Rough figures, taken from calculations and perturbed at random

approximate HSE06 predicts that the Al_Zn-V_Zn complex in InGaZnO4 in P2/m (an ordered alloy) has a binding energy evaluated at the conduction band's bottom of 0.88 eV. approximate HSE06 predicts that the 1NN complex of O on the C sublattice with the C vacancy in β-SiC has a binding energy (positive if they attract) (O_C(+2) + v_C(+1) → O_C–v_C(+3)) of -0.1 eV. approximate HSE06 predicts that a C_O substitution paired with a H atom at an interstitial site in monoclinic HfO2 in P21/c (remark: C_O–H_i(+7) may not be converged; the host may rearrange around C_O(+6); C_O(+6) may not be converged) has an energy lowering upon pairing, C_O(+6) + H_i(+1) → C_O–H_i(+7) of -2.05 eV. approximate HSE06 gives a vacancy left by a missing O atom paired with a vacancy left by a missing O atom at nearest-neighbour distance in rutile SnO2 (remark: v_O–v_O(+4) may not be converged) a defect-pair binding energy for v_O(+2) + v_O(+2) → v_O–v_O(+4) of -0.78 eV. approximate HSE06 predicts that Ge substituting for Al next to an O_N substitution in wurtzite AlN has a pair binding energy for a Fermi level at the conduction band's bottom of 1.6 eV. approximate HSE06 gives the C_Ga-S_N pair in wurtzite GaN in P63mc (remark: the host may rearrange around C_Ga–S_N(0)) a neutral-state association energy of 1.81 eV. approximate HSE06 predicts that Al on Si's site next to S on O's site in α-quartz SiO2 in P3221 has a binding energy evaluated at the conduction band's bottom of 0.3 eV. approximate HSE06 gives Si substituting for Ga beside N in place of one O atom in monoclinic Ga2O3 (remark: the host may rearrange around N_O–Si_Ga(+6); N_O–Si_Ga(+6) may not be converged) a Fermi-level-dependent binding energy at the host's own trapped hole's level of -1.28 eV. approximate HSE06 gives a complex of a Nb_Zr substitution and interstitial O in baddeleyite (ZrO2) a binding energy associated with Nb_Zr(+1) + O_i(-2) → Nb_Zr–O_i(-1) of 0.49 eV. approximate HSE06 predicts that a single Se atom replacing S with O on the S sublattice as its nearest neighbour in 2H-MoS2 has a binding energy with the Fermi level at the conduction band's bottom of -0.14 eV. approximate HSE06 predicts that substitutional Hf on the Al site next to one F atom in place of a host O atom in rhombohedral LaAlO3 has a binding energy with pair and constituents neutral of -0.54 eV. approximate HSE06 predicts that substitutional C on the O site as a nearest neighbour of Ga substituting for In in bixbyite In2O3 has a reaction energy gain for C_O(+2) + Ga_In(0) → C_O–Ga_In(+2) of 1.15 eV. approximate HSE06 predicts that Al on the Si site paired with a Bi_Si substitution in silicon has a binding energy (positive if they attract) (Al_Si(-1) + Bi_Si(+1) → Al_Si–Bi_Si(0)) of 0.85 eV. approximate HSE06 predicts that S on C's site next to Sn on C's site in diamond has a binding energy (positive if they attract) (S_C(+2) + Sn_C(0) → S_C–Sn_C(+2)) of -1.04 eV. approximate HSE06 gives a nearest-neighbor pair of boron in place of one nitrogen atom and aluminum substituting for boron in bulk hexagonal BN (remark: Al_B–B_N(+3) may not be converged; B_N(+1) may not be converged) an energy lowering upon pairing, Al_B(0) + B_N(+1) + 2 h⁺ → Al_B–B_N(+3) of 3.66 eV. approximate HSE06 predicts that an aluminum atom occupying a zinc site beside silver in place of one zinc atom in zinc-blende ZnS in F-43m has a binding energy (attraction positive) for Ag_Zn(-1) + Al_Zn(+1) → Ag_Zn–Al_Zn(0) of 0.48 eV. approximate HSE06 gives La substituting for Hf adjacent to one Ti atom in place of a host Hf atom in hafnon, HfSiO4 a fixed-charge binding energy (q = +2) of -0.13 eV. approximate HSE06 gives the Zr monovacancy with a single F atom replacing O as its nearest neighbour in HfZrO4 in Pc (an ordered alloy) (remark: the host may rearrange around F_O–v_Zr(0); F_O–v_Zr can rearrange into a lower defect; the host may rearrange around v_Zr(-1); v_Zr can rearrange into a lower defect) a stabilization energy of the pair in F_O(+1) + v_Zr(-1) → F_O–v_Zr(0) of 0.83 eV. approximate HSE06 gives Si substituting for Ga immediately neighbouring the Te_As substitutional defect in ZB GaAs a binding energy with the Fermi level at the valence band's top of -0.75 eV. approximate HSE06 predicts that a nearest-neighbor pair of scandium at a magnesium site and fluorine on the oxygen site in MgO in Fm-3m has an equilibrium binding energy at the conduction band's bottom of -0.26 eV. approximate HSE06 predicts that Hf substituting for Ge and a single O vacancy side by side in quartz-type GeO2 has a defect-pair binding energy for Hf_Ge(0) + v_O(0) → Hf_Ge–v_O(0) of -0.44 eV. approximate HSE06 predicts that a nearest-neighbor pair of a Li_i interstitial and C on the Ge site in germanium has a complex binding energy for total charge +1 of -0.37 eV. approximate HSE06 predicts that Zn at a site normally held by Ga and a vacant Ga site on neighbouring sites in zinc-blende GaSb (remark: the host may rearrange around Zn_Ga–v_Ga(0)) has a neutral complex dissociation energy of 0.18 eV. approximate HSE06 predicts that the first-neighbour pair formed by the In monovacancy and the S-on-P substitution in zinc-blende InP (remark: S_P–v_In can rearrange into a lower defect; v_In can rearrange into a lower defect) has a binding energy (Fermi level at the conduction band's bottom) of 1.02 eV. approximate HSE06 predicts that the Nb_W-V_Se pair in 2H-WSe2 has a binding energy for all-neutral constituents of 0.33 eV.